These calculated values have been blurred a little, so none is exact

Within approximate HSE06, the nearest-neighbour pair of an extra F atom between lattice sites and one Ge atom in place of a host Ga atom in wurtzite GaN (remark: F_i can rearrange into a lower defect) is found to have a complex binding energy, Ge_Ga(+1) + F_i(+1) → Ge_Ga–F_i(+2) of -0.31 eV.
A vacancy left by a missing N atom immediately neighbouring a single B atom replacing Al in wurtzite AlN was studied in approximate HSE06 (remark: B_Al–v_N can rearrange into a lower defect), where its binding energy with pair and constituents neutral equals 0.83 eV.
W on Hf's site next to Zr on Hf's site in monoclinic HfO2 was studied in approximate HSE06, where its binding energy of the pair in charge state +1 equals 0.27 eV.
Within approximate HSE06, a complex of B at a C site and substitutional O on the C sublattice in 4H-SiC is found to have a binding energy for E_F pinned at the valence band's top of 0.34 eV.
The Mg-on-Zr substitution as a nearest neighbour of the O vacancy in m-ZrO2 was studied in approximate HSE06, where its binding energy (positive if they attract) (Mg_Zr(-2) + v_O(0) → Mg_Zr–v_O(-2)) equals 0.32 eV.
Within approximate HSE06, one Si atom in an interstitial position with Zn at a site normally held by Si as its nearest neighbour in silicon (remark: Zn_Si–Si_i(0) has rearranged away from the named sites) is found to have a binding energy associated with Zn_Si(-2) + Si_i(+2) → Zn_Si–Si_i(0) of 3.77 eV.
A single H interstitial next to N substituting for O in beta-Ga2O3 was studied in approximate HSE06, where its binding energy of the pair in charge state 0 equals 1.47 eV.
The nearest-neighbour configuration of substitutional O on the N site and the B_N substitutional defect in hexagonal BN was studied in approximate HSE06, where its binding energy (positive if they attract) (B_N(-2) + O_N(+1) → B_N–O_N(-1)) equals 2.55 eV.
W on the Hf site next to the Zr vacancy in HfZrO4 in Pc (an ordered alloy) was studied in approximate HSE06 (remark: some electrons of W_Hf–v_Zr(-7) may be the host's own; W_Hf–v_Zr(-7) may not be converged; some electrons of W_Hf(-3) may be the host's own; v_Zr can rearrange into a lower defect; a level of W_Hf–v_Zr may be missing), where its binding energy associated with W_Hf(-3) + v_Zr(-4) → W_Hf–v_Zr(-7) equals -1.09 eV.
As occupying one Ga site with the V_Ga defect as its nearest neighbour in zinc-blende GaAs was studied in approximate HSE06 (remark: As_Ga–v_Ga can rearrange into a lower defect; v_Ga can rearrange into a lower defect), where its binding energy (positive if they attract) (Fermi level at the conduction band's bottom) equals 0.58 eV.
Within approximate HSE06, a complex of a vacancy on the Ge sublattice and the P-on-Si substitution at nearest-neighbour separation in zinc-blende SiGe (an ordered alloy) (remark: P_Si–v_Ge(0) can rearrange into a lower defect; P_Si(+1) can rearrange into a lower defect; v_Ge(-1) can rearrange into a lower defect) is found to have a binding energy (positive if they attract) (P_Si(+1) + v_Ge(-1) → P_Si–v_Ge(0)) of 1.14 eV.
Within approximate HSE06, the nearest-neighbour configuration of Mg at a site normally held by Si and N occupying one O site in α-quartz SiO2 (remark: Mg_Si–N_O(-3) may not be converged; Mg_Si–N_O can rearrange into a lower defect) is found to have a binding energy (attraction positive) for Mg_Si(-2) + N_O(-1) → Mg_Si–N_O(-3) of -1.78 eV.
Within approximate HSE06, the Be_C-Mg_C complex in diamond is found to have an association energy for Be_C(-1) + Mg_C(+1) → Be_C–Mg_C(0) of 6.44 eV.
P substituting for Ge beside As at a Ge site in diamond-cubic Ge was studied in approximate HSE06, where its fixed-charge binding energy (q = +1) equals -0.24 eV.
Within approximate HSE06, N occupying one O site next to substitutional N on the O site in Si2N2O in Cmc21 is found to have a binding energy (Fermi level at the valence band's top) of 2.16 eV.
Ga on Al's site next to Ge on Al's site in α-Al2O3 was studied in approximate HSE06, where its complex binding energy for total charge -1 equals 0.05 eV.
Within approximate HSE06, N occupying one O site adjacent to H at an interstitial site in wurtzite ZnO is found to have a neutral complex dissociation energy of 2.85 eV.
A complex of tantalum in place of one tin atom and zinc at a tin site in rutile SnO2 was studied in approximate HSE06, where its binding energy (positive if they attract) (Fermi level at the conduction band's bottom) equals 1.21 eV.
Within approximate HSE06, N replacing a P atom next to substitutional Sn on the In sublattice in zinc-blende InP is found to have a binding energy (positive if they attract) (Fermi level at the valence band's top) of -0.2 eV.
A nearest-neighbor pair of a Zn atom occupying a Ga site and Cd at a Ga site in zinc-blende GaP in F-43m was studied in approximate HSE06, where its binding energy (positive if they attract) (Cd_Ga(-1) + Zn_Ga(-1) + h⁺ → Cd_Ga–Zn_Ga(-1)) equals 0.06 eV.
A nearest-neighbor pair of substitutional Si on the N sublattice and Si on the N site in beta-Si3N4 in P63/m was studied in approximate HSE06, where its binding energy, neutral complex from neutral partners equals 4.85 eV.
The V_Se defect and a single Se vacancy on neighbouring sites in 2H-WSe2 was studied in approximate HSE06, where its pair binding energy for a Fermi level at mid-gap equals 0.58 eV.
Within approximate HSE06, a Si atom occupying a Ga site beside Mg replacing a Zn atom in InGaZnO4 in P2/m (an ordered alloy) is found to have a binding energy (positive if they attract) (Fermi level at the conduction band's bottom) of 0.31 eV.